Approximate values: calculated results with some random noise added.

Turning to an O interstitial neighboring Ta incorporated on the Hf sublattice in hafnium zirconate (HfZrO₄) (Pc, No. 7, chemically ordered alloy), the approximate PBE0 charge-state transition level (+1/-1) referenced to the VBM amounts to about 2.59 eV.
The approximate PBE0 number for the charge-state transition level (0/-1) referenced to the VBM of Ca on Zr's site next to Mg on Zr's site in monoclinic ZrO2 (P21/c) (remark: the host may rearrange around Ca_Zr–Mg_Zr(0); the host may rearrange around Ca_Zr–Mg_Zr(-1)) is about 1.56 eV.
In the case of N on O's site next to Sc on Hf's site in HfZrO4 (Pc, an ordered alloy), the charge-state transition level (+1/0) referenced to the VBM from approximate HSE06 hybrid DFT is 1.81 eV.
For Sc incorporated on the Al sublattice neighboring Li incorporated on the Al sublattice in wurtzite aluminium nitride (P6₃mc, No. 186), the approximate r2SCAN meta-GGA charge-state transition level (-1/-2) referenced to the VBM is 1.1 eV.
The value we adopt for the approximate r2SCAN meta-GGA charge-state transition level (+3/+1) referenced to the VBM of B on N's site next to C on N's site in h-BN (P63/mmc) (remark: B_N–C_N(+3) may not be converged) is about -0.85 eV.
Question: For Zn incorporated on the Al sublattice neighboring Ti incorporated on the Al sublattice in wurtzite aluminium nitride, what is the charge-state transition level (0/-1) referenced to the VBM in approximate PBE0? Answer: 4.32 eV.
In the case of a Si monovacancy neighboring vanadium incorporated on the Si sublattice in 4H-carborundum (remark: vanadium_Si–v_Si(0) can rearrange into a lower defect; vanadium_Si–v_Si can rearrange into a lower defect), the charge-state transition level (0/-1) referenced to the VBM from approximate r2SCAN meta-GGA is 0.70 eV.
For reference, the approximate HSE06 hybrid DFT charge-state transition level (0/-1) referenced to the VBM for the N–vacancy pair in elemental silicon-I is 0.54 eV.
The approximate PBE0 number for the charge-state transition level (+1/0) referenced to the VBM of La incorporated on the Hf sublattice neighboring F incorporated on the O sublattice in hafnium(IV) oxide (HfO₂) (Pca2₁, No. 29) is 1.2 eV.
Turning to Zn incorporated on the Sn sublattice in cassiterite (tin(IV) oxide), the approximate PBE0 charge-state transition level (-1/-2) referenced to the VBM amounts to 1.46 eV.
For Zr incorporated on the Y sublattice in cubic yttrium sesquioxide, the charge-state transition level (+1/0) referenced to the VBM at the approximate HSE06 hybrid DFT level of theory is about 5.1 eV.
For N on O's site next to Sr on La's site in rhombohedral LaAlO3 (R-3c), the approximate HSE06 hybrid DFT charge-state transition level (+3/+2) referenced to the VBM is 0.4 eV.
With approximate HSE06 hybrid DFT, the charge-state transition level (+1/0) referenced to the VBM for Li incorporated on the Ga sublattice neighboring C incorporated on the Ga sublattice in wurtzite gallium mononitride (P6₃mc, No. 186) is about 0.54 eV.
The approximate r2SCAN meta-GGA value of the charge-state transition level (+2/+1) referenced to the VBM for a N interstitial neighboring interstitial H in wurtzite aluminium nitride (P6₃mc, No. 186) is about -0.48 eV.
The short answer is that the approximate r2SCAN meta-GGA charge-state transition level (0/-1) referenced to the VBM for S incorporated on the O sublattice neighboring Ga incorporated on the Si sublattice in quartz (silicon(IV) oxide) (P3₂21, No. 154) is about 2.33 eV.
